# Estimates from a network trained on simulations for possibly hypothetical materials

BiCu4O4 (#123); ML-r²SCAN+rVV10; shear modulus 21.0 GPa
Ni(TaO3)2 (P21/c), (010) surface; ML-r²SCAN+U+rVV10; ionization energy 7.51 eV
Sr2Pd3AgAs4 (P-4m2); ML-r2SCAN; plasma frequency 3.88 eV
Sr5Rh6Ga6 (Im-3m); ML-r2SCAN (remark: without LO-TO splitting); highest zone-center phonon 228 cm⁻¹
RuIn3 (Pm), (001) surface; ML-r2SCAN; ionization energy 4.37 eV
ordered LiBr0.5Cl2.5(100) surface (#11); ML-r2SCAN; ionization energy 7.28 eV
a-Ge–Sb–Te–S (6 at.% Ge, 60 at.% Sb, 23 at.% Te and 11 at.% S); ML-r²SCAN+rVV10 (remark: a learned potential made the glass); formation energy 0.04 eV/atom
LaIr2 on α-Ga2O3(11-20); ML-r²SCAN with HSE06 band edges (remark: this method failed a lab check); electron barrier 0.88 eV
Ta15NbSiRu9Pt3 (Cmcm); ML-r2SCAN; mean linear thermal expansion at 300 K 6.6 ppm/K
a-Ge–Sb–Te–S (48 at.% Ge, 14 at.% Sb, 12 at.% Te and 26 at.% S); ML-r²SCAN+rVV10 (remark: a learned potential made the glass); density 4.75 g/cm³
Y2Ni (#189); ML-r2SCAN; shear modulus 16.0 GPa
Ti2CdN(11-20) surface (#194); ML-RPBE; adsorption energy of OH by RPBE -2.01 eV
Nd2O2(O2) (#12); ML-r2SCAN; electron effective mass 1.03 electron masses
NbRh contact to GaSb(100); ML-r2SCAN; interface energy 0.47 J/m²
amorphous La0.9Ba0.1O1.45 on GaN; ML-r²SCAN with hybrid band edges (remark: a learned potential made the glass; this method failed a lab check); electron barrier 1.61 eV
FeCuSiB2S7(01-1) surface (#2); ML-r2SCAN; ionization energy 5.85 eV
TaPd6Au (P4/mmm), (111) surface; an ML model of the study of adsorption in HSE06 (starting from r²SCAN's structures); adsorption energy of CO by HSE06 -1.69 eV
Ti5Si4(001)/WS2(0001) Schottky contact; ML-r²SCAN+rVV10 with HSE06 band edges (remark: this method failed a lab check); electron barrier 0.56 eV
BiErTe3(10-1) surface (#11), from the bulk band edges; ML-HSE06 (remark: 4f levels left out); ionization energy 5.50 eV
BaSr2Au(10-17) surface (#166); an ML model of the study of adsorption in HSE06+D4 (starting from r²SCAN's structures); adsorption energy of CO by HSE06+D4 -1.26 eV
Zr3In4As4 (Immm), (031) surface; ML-r2SCAN; work function 4.06 eV
Na3MnRh3S8 (#166); ML-r2SCAN; hole mass 2.69 m_e
LaPdIn4 (#63); ML-r2SCAN; phonon-limited resistivity at 300 K 25.9 μΩ cm
GaAs/ZnS0.8125Te0.1875, pseudomorphic on GaAs(001); ML-HSE06 + SOC (remark: this method failed a lab check); hole barrier from the first layer into the second 0.77 eV
amorphous Hf50Al27Ti23 oxide; ML-r2SCAN (remark: a learned potential made the glass); static dielectric constant 18.1
amorphous As5Se83Te12; ML-r²SCAN with HSE06's shift (remark: a learned potential made the glass; this method failed a lab check); estimated Tauc gap 1.18 eV
Ir3Si(001)/KO(111) Schottky contact, fit 3; ML-r²SCAN+rVV10 with HSE06 band edges (remark: this method failed a lab check); electron barrier 3.30 eV
ZrMg2Au4Ge4 (#139); ML-r2SCAN; phonon-limited resistivity at 300 K 40.1 μΩ cm
HfRh6As4 (Fm-3m); ML-r2SCAN; shear modulus 52 GPa
VZn3 contact to Si(100); ML-r²SCAN with HSE06 band edges (remark: this method failed a lab check); electron barrier 0.47 eV
Fe2Sb9Pd4Cl3O18 (#6); ML-r²SCAN+U+rVV10; electron effective mass 1.02 electron masses
B2Br3Cl3 (C2/m); ML-r²SCAN+rVV10; hole mass 4.4 m_e